Rough figures, taken from calculations and perturbed at random

crystal  space group  case  method  remark  result
4H-silicon carbide  -  nitrogen in an interstitial position adjacent to nitrogen in an interstitial position  approximate HSE  N_i can rearrange into a lower defect  association energy (positive means attraction) for neutral pair from neutral constituents 3 eV
HfZrO₄ (HZO)  Pc  substitutional magnesium impurity at the hafnium site adjacent to a substitutional yttrium impurity at the zirconium site, an ordered alloy  approximate HSE  the host may rearrange around Mg_Hf–Y_Zr(0); the host may rearrange around Mg_Hf(0)  association energy (positive means attraction) for neutral pair from neutral constituents 1.07 eV
diamond cubic Si  Fd-3m  Sb on Si's site next to Se on Si's site  approximate HSE  -  association energy (positive means attraction) for Fermi level at the valence band maximum -0.64 eV
alpha-alumina  R3̄c  substitutional silicon impurity at the aluminum site adjacent to a substitutional yttrium impurity at the aluminum site  approximate HSE  -  association energy (positive means attraction) for Si_Al (q = -1) + Y_Al (q = 0) → (Si_Al-Y_Al) (q = -1) 0.74 eV
alpha-quartz SiO2  P3221  Ga on Si's site next to Ge on Si's site  approximate HSE  -  association energy (positive means attraction) for Fermi level in the middle of the gap -0.07 eV
ferroelectric orthorhombic hafnium oxide  -  substitutional titanium impurity at the hafnium site adjacent to hydrogen in an interstitial position  approximate HSE  -  association energy (positive means attraction) for Ti_Hf (q = -1) + Hᵢ (q = +1) → (Ti_Hf-Hᵢ) (q = 0) 0.41 eV
wurtzite GaN  P63mc  Cd on Ga's site next to S on N's site  approximate HSE  -  association energy (positive means attraction) for neutral pair from neutral constituents 3.03 eV
cubic boron arsenide  F4̄3m  arsenic vacancy adjacent to hydrogen in an interstitial position  approximate HSE  v_As–H_i(-1) can rearrange into a lower defect; v_As–H_i can rearrange into a lower defect; v_As(-1) can rearrange into a lower defect  association energy (positive means attraction) for Fermi level at the conduction band minimum 3.02 eV
monoclinic gallium oxide  -  substitutional titanium impurity at the gallium site adjacent to an oxygen self-interstitial  approximate HSE  -  association energy (positive means attraction) for neutral pair from neutral constituents 0.78 eV
baddeleyite (zirconia)  -  substitutional carbon impurity at the oxygen site adjacent to a substitutional chlorine impurity at the oxygen site  approximate HSE  a level of C_O–Cl_O may be missing  association energy (positive means attraction) for neutral pair from neutral constituents 1.8 eV
zinc-blende InP  F-43m  Be on In's site next to Mg on In's site  approximate HSE  -  association energy (positive means attraction) for Fermi level at the valence band maximum 0.43 eV
AlN (aluminum nitride)  -  substitutional calcium impurity at the aluminum site adjacent to a substitutional hafnium impurity at the aluminum site  approximate HSE  -  association energy (positive means attraction) for Ca_Al (q = +1) + Hf_Al (q = +1) → (Ca_Al-Hf_Al) (q = +2) -0.76 eV